# Output of a DFT surrogate for real and hypothetical materials (not first-principles results)

Calculations on S-site P (P$_\text{S}$) in mercury thiogallate (#82) with ML-r²SCAN+rVV10 with HSE06 band edges (remark: further charges may be stable) yield a trap level E$_{t}$ − E$_{v}$ (+/0) of 0.69 eV.
Calculations on Zr-site Mn (Mn$_\text{Zr}$) in O$_{24}$Sb$_{6}$SrZr$_{4}$ (#148) with ML-DFT-HSE06 (remark: further charges may be stable) yield a trap level E$_{t}$ − E$_{v}$ (+/0) of 0.52 eV.
Calculations on Zn-site Al (Al$_\text{Zn}$) in CaSe$_{8}$Zn$_{7}$ (#216) with ML-DFT-HSE06 (remark: further charges may be stable) yield a trap level E$_{t}$ − E$_{v}$ (+/0) of 2.36 eV.
With ML-DFT-HSE06, we obtain for N on O's site in ZnCo3Fe7GeO16 (Cm) (remark: further charges may be stable) a trap level E$_{t}$ − E$_{v}$ (+/0) of 0.18 eV.
With ML-r²SCAN with HSE06 band edges, we obtain for O-site F (F$_\text{O}$) in MgO$_{10}$P$_{2}$Ti$_{2}$ (#14) (remark: further charges may be stable) a trap level E$_{t}$ − E$_{v}$ (+/0) of 3.72 eV.
Calculations on Cu-site Mg (Mg$_\text{Cu}$) in CuGaSe$_{4}$Zn$_{2}$ (#121) with ML-r²SCAN with HSE06 band edges (remark: further charges may be stable) yield a trap level E$_{t}$ − E$_{v}$ (+/0) of 1.78 eV.
Calculations on interstitial H in Ti3O3N2 (Cmcm) with ML-r²SCAN with HSE06 band edges (remark: further charges may be stable) yield a trap level E$_{t}$ − E$_{v}$ (+/0) of 2.80 eV.
Calculations on a F vacancy defect (Vac$_\text{F}$) in B$_{3}$BaF$_{2}$N$_{3}$ (#150) with ML-r²SCAN with HSE06 band edges (remark: further charges may be stable) yield a trap level E$_{t}$ − E$_{v}$ (+/0) of 3.90 eV.
With ML-DFT-HSE06, we obtain for Sc-site Fe (Fe$_\text{Sc}$) in Ba$_{3}$O$_{9}$Sc$_{4}$ (#166) (remark: further charges may be stable) a trap level E$_{t}$ − E$_{v}$ (+/0) of 0.75 eV.
With ML-DFT-HSE06, we obtain for the Ru self-interstitial (Ru$_\text{i}$) in yttrium ruthenate (#14) (remark: further charges may be stable) a trap level E$_{t}$ − E$_{v}$ (+/0) of 1.44 eV.
Calculations on Se-site F (F$_\text{Se}$) in As$_{2}$CsSe$_{3}$ (#62) with ML-DFT-HSE06 (remark: further charges may be stable) yield a trap level E$_{t}$ − E$_{v}$ (+/0) of 1.34 eV.
With ML-r²SCAN with HSE06 band edges, we obtain for interstitial H in TiO2 (P42/mnm) (remark: further charges may be stable) a trap level E$_{t}$ − E$_{v}$ (+/0) of 3.24 eV.